formula	symmetry	functional	maximum thickness-shear electromechanical coupling coefficient k² [%]
Cu3TaTe4	P-43m	ML-r2SCAN+rVV10 and r2SCAN	0.5
LiGa5Se4O4	P-42m	ML-r2SCAN meta-GGA	1.5
ordered Cd0.2Zn0.8Te	P3m1	ML-r2SCAN+rVV10 and r2SCAN	0.1
AgMg2InS4	I-42m	ML-r2SCAN+rVV10 and r2SCAN	4.9
ZnGa2NiTeNO8	R3	ML-r2SCAN+U and HSE06	7.3
Ca2Dy2HfGa2P2O7	P63mc	ML-r2SCAN meta-GGA	1.6
LiZrSnSb2PS7	I-42m	ML-r2SCAN meta-GGA	3.6
PtP2S6	C2	ML-r2SCAN+rVV10 and r2SCAN	0.6
Zn2P2S7	C2	ML-r2SCAN meta-GGA	0.5
Mg3ZnHg4O8	P-4m2	ML-r2SCAN meta-GGA	3.1
Be3Al2Te6	R3	ML-r2SCAN+rVV10 and r2SCAN	0.5
MgSiAs2	I-42d	ML-r2SCAN meta-GGA	0.5
ordered Hg0.2Cd0.8Te	R3m	ML-r2SCAN+rVV10 and r2SCAN	0.3
LiInVF6	P312	ML-r2SCAN+U and HSE06	0.5
Cs2Sc2Si2PbWS12	P1	ML-r2SCAN+rVV10 and r2SCAN	3.2
PtAs2S6	C2	ML-r2SCAN+rVV10 and r2SCAN	1.5
KLiCdS2	P3m1	ML-r2SCAN meta-GGA	4.6
NdBi3(BO3)4	R32	ML-r2SCAN+U and HSE06	14.9
SrBeO2	P3121	ML-r2SCAN meta-GGA	2.8
Zn7Cd6In2Te8Se8	Pc	ML-r2SCAN+rVV10 and r2SCAN	0.3
Zn2TaN3	Cmc21	ML-r2SCAN meta-GGA	2.9
AgZn2GaS4	Pmn21	ML-r2SCAN meta-GGA	1.1
MgHgSi2As4	I-4	ML-r2SCAN+rVV10 and r2SCAN	0.5
Mg2(PO4)Br	P1	ML-r2SCAN meta-GGA	7.8
BaCoRuO6	P312	ML-r2SCAN+U and HSE06	1.6
BaMg2Ti2O7	Imm2	ML-r2SCAN meta-GGA	28.5
CaMn2SnO6	R3	ML-r2SCAN+U and HSE06	2.5
Al3Ga3Pb4O13	Cm	ML-r2SCAN meta-GGA	16.1
CoGaCrO4	P4122	ML-r2SCAN+U and HSE06	0.0
Na3TeSe(SH)S3	Pmn21	ML-r2SCAN+rVV10 and r2SCAN	2.2
Al2Ag4Se4S	P63	ML-r2SCAN meta-GGA	3.3
Cd3Te2S	Pc	ML-r2SCAN+rVV10 and r2SCAN	1.4